compound  symmetry  method  phonon contribution to the Helmholtz free energy (T = 100 K) [meV atom⁻¹]
GaSiPS  P3m1  ML-r2SCAN+rVV10  48